ML estimates for materials that may not exist (not first-principles results)

compound, method, segregation free energy at grain boundaries (ΔF_seg) [eV]
Se impurity in HCP Co at T = 550 K, ML-r2SCAN meta-GGA, -0.72
solid solution of rhenium in molybdenum at a temperature of 850 K, ML-r2SCAN meta-GGA, -0.27
solid solution of mercury in molybdenum at a temperature of 450 K, ML-r2SCAN meta-GGA, -1.32
solid solution of barium in copper at a temperature of 600 K, ML-r2SCAN meta-GGA, -2.31
solid solution of oxygen in aluminum at a temperature of 450 K, ML-r2SCAN meta-GGA, -0.35
solid solution of niobium in cobalt at a temperature of 900 K, ML-r2SCAN meta-GGA, -0.53
solid solution of fluorine in aluminum at a temperature of 750 K, ML-r2SCAN meta-GGA, -0.73
solid solution of rhodium in platinum at a temperature of 650 K, ML-r2SCAN meta-GGA, 0.07
solid solution of yttrium in nickel at a temperature of 500 K, ML-r2SCAN meta-GGA, -1.70
solid solution of yttrium in nickel at a temperature of 650 K, ML-r2SCAN meta-GGA, -1.69
solid solution of selenium in palladium at a temperature of 450 K, ML-r2SCAN meta-GGA, -0.78
solid solution of strontium in cobalt at a temperature of 900 K, ML-r2SCAN meta-GGA, -1.97
solid solution of beryllium in titanium at a temperature of 900 K, ML-r2SCAN meta-GGA, -0.38
Sn in Ta at 800 K, ML-r2SCAN meta-GGA, -0.43
solid solution of lanthanum in silver at a temperature of 600 K, ML-r2SCAN meta-GGA, -0.93
solid solution of lithium in titanium at a temperature of 450 K, ML-r2SCAN meta-GGA, -0.16
solid solution of magnesium in copper at a temperature of 900 K, ML-r2SCAN meta-GGA, -0.44
Hg in Ag at 850 K, ML-r2SCAN meta-GGA, -0.12
solid solution of cadmium in rhodium at a temperature of 600 K, ML-r2SCAN meta-GGA, -0.60
solid solution of iodine in ruthenium at a temperature of 900 K, ML-r2SCAN meta-GGA, -1.40
solid solution of selenium in copper at a temperature of 750 K, ML-r2SCAN meta-GGA, -0.79
solid solution of magnesium in molybdenum at a temperature of 700 K, ML-r2SCAN meta-GGA, -0.50
I in Ni at 900 K, ML-r2SCAN meta-GGA, -1.30